compound, method, remark, work of adhesion [J/m2]
BL Nb3TiTe6, ML-r2SCAN+rVV10, this method failed a lab check, 0.380